Learned estimates of DFT results for materials that may not exist (not calculations):

MnGeBr2Cl2 (C2/m) was studied in ML-r²SCAN+rVV10, where its ρ equals 3.8 g/cm^3.
tetragonal La-Sc-Pd compound La$_4$ScPd$_{15}$ (P4/mmm) was studied in ML-r2SCAN, where its ρ equals 10 g/cm^3.
Within ML-r2SCAN, Hf2N2Te (P-3m1) is found to have a ρ of 11 g/cm^3.
Within ML-r2SCAN, monoclinic Al$_3$Ca$_3$Dy$_2$La$_3$O$_{15}$ (P2$_1$) is found to have a ρ of 6.0 g/cm^3.
monoclinic gallium indium oxide (Ga$_3$InO$_6$) (C2/m) was studied in ML-r2SCAN, where its ρ equals 5.9 g/cm^3.
tetragonal Mo$_{37}$Si$_{35}$ (P-42m) was studied in ML-HSE06, where its ρ equals 7.6 g/cm^3.
Al3Fe3Ni2Pt9 (P4/mmm) was studied in ML-r2SCAN, where its ρ equals 15 g/cm^3.
tetragonal magnesium nickel zinc selenide (MgNiZn$_2$Se$_4$) (I-4) was studied in ML-r2SCAN, where its ρ equals 4.8 g/cm^3.